{"formula": "monoclinic BaSn₃TePt₆O₂₂", "sg": "No. 12", "xc": "ML-r²SCAN", "bulk modulus B [GPa]": 117}
{"formula": "G-phase Co₁₆Ti₆Si₇", "xc": "ML-r²SCAN", "bulk modulus B [GPa]": 208}
{"formula": "YTm10Al10Pd", "sg": "Pmm2", "xc": "ML-r²SCAN", "bulk modulus B [GPa]": 73}
{"formula": "tetragonal AgInO₄", "sg": "No. 98", "xc": "ML-r²SCAN+U", "bulk modulus B [GPa]": 120}
{"formula": "orthorhombic FeCr₃B₂", "sg": "No. 42", "xc": "ML-r²SCAN", "bulk modulus B [GPa]": 266}
{"formula": "PCoB2", "sg": "Ima2", "xc": "ML-r²SCAN", "bulk modulus B [GPa]": 227}
{"formula": "orthorhombic Mn₃C", "sg": "No. 51", "xc": "ML-r²SCAN", "bulk modulus B [GPa]": 112}
{"formula": "trigonal Mo₃WTe₂Se₂S₄", "sg": "No. 156", "xc": "ML-r²SCAN+rVV10", "bulk modulus B [GPa]": 53}